Wherever a method is named below, the value is a machine-learned estimate of what it would give, not a calculation or measurement. Some random noise has been added.

The ML-estimated HSE06 functional places the pairing energy (neutral pair from neutral constituents, positive if bound) for a Ta–Nb defect pair (Ta(i)–Nb(i)) in zincblende Si0.5Ge0.5 (ordered alloy phase) at about 0.8 eV.
The ML-estimated HSE06 result for the association energy (neutral defects, > 0 is attractive) of the Al-Br pair (AlGe–BrSi) in zinc-blende Si$_{0.5}$Ge$_{0.5}$ (No. 216, long-range-ordered alloy) is about 1.94 eV.
For a single PAs2V defect in germanium (Ge), we find the ML-estimated HSE06 total neutral-cluster binding energy to be 4.5 eV.
If you need the total binding energy (fully separated minus clustered, neutral charge states throughout) for a monovacancy with one In and three Be substituted in its first shell in silicon, ML-estimated HSE06 gives 5.7 eV.
Modelling an extra zinc atom between lattice sites bound to a dopant-vacancy complex of composition P2V in diamond-cubic Ge (Fd-3m) with ML-estimated HSE06, one finds that the interstitial detachment energy (cost of moving the added interstitial far from the cluster, all species neutral) is 4.41 eV.
The value we adopt for the ML-estimated HSE06 binding energy of the complex (> 0 is attractive) for neutral defects of the N_Si–F_Si complex in zinc-blende Si0.5Ge0.5 (an ordered alloy) is 1.0 eV.
The value we adopt for the ML-estimated HSE06 total binding energy (fully separated minus clustered, neutral charge states throughout) of a vacant site bordered by two B and one Al in substitutional positions in diamond cubic Si (Fd3̄m, No. 227) is 2.3 eV.
Question: For Pt on Ge's site next to Ta on Ge's site in zinc-blende SiGe (F-43m, an ordered alloy), what is the E_bind (neutral defects, > 0 is attractive) in ML-estimated HSE06? Answer: 1.4 eV.
Result for a pair made of a gold interstitial and a ruthenium interstitial (Auᵢ–Ruᵢ) in zinc-blende Si₀.₅Ge₀.₅ (alloy in an ordered configuration), ML-estimated HSE06 level, binding energy of the complex (positive = bound) for neutral pair from neutral constituents: 0.7 eV.
Applied to a Sb-for-Si substitution adjacent to the Nb interstitial in zinc-blende SiGe (an ordered alloy), ML-estimated HSE06 gives the binding energy Eb (neutral pair from neutral constituents, energy released on pairing) as 0.19 eV.
The ML-estimated HSE06 result for the cumulative binding energy of a vacant site bordered by two P and one Be in substitutional positions in diamond cubic Si (Fd-3m) (remark: all defects neutral) is about 4.7 eV.
For a substitutional Se impurity neighboring an interstitial N atom in silicon-I, the ML-estimated HSE06 pairing energy (> 0 is attractive) for neutral pair from neutral constituents is 1.4 eV.
Evaluating the binding energy E$_{b}$ (neutral pair from neutral constituents, > 0 is attractive) for the $\mathrm{W_{Si}}$–$\mathrm{Nb_{Si}}$ pair in zinc blende Si$_{0.5}$Ge$_{0.5}$ (F$\bar{4}$3m, ordered mixed crystal) with ML-estimated HSE06 gives 1.7 eV.
In this work, the overall cluster binding energy (all species neutral, positive when more stable than the fully separated parts) for a complex of one vacancy and three Te and one In on adjoining lattice sites in α-Ge at the ML-estimated HSE06 level is 7.5 eV.
At the ML-estimated HSE06 level, the pair binding energy (neutral defects, > 0 is attractive) for a niobium interstitial paired with substitutional tin in Ge is 0.2 eV.
Note that the ML-estimated HSE06 incremental interstitial binding energy for the dopant-decorated vacancy InV in α-germanium after capturing one sodium atom in an interstitial position (remark: all defects neutral) is about 1.26 eV.
Our ML-estimated HSE06 estimate of the binding energy E_b (positive if bound) for neutral defects for a pair made of N on a lattice site and Au at an interstitial site in α-germanium is 2.2 eV.
